Estimated by a model fitted to DFT

ML-predicted r2SCAN+rVV10 run on Sr3BiN(110) with a LaCuO3(10-14) overlayer (remark: this method failed a lab check: work of separation) finished: work of separation = 1.88 J m-2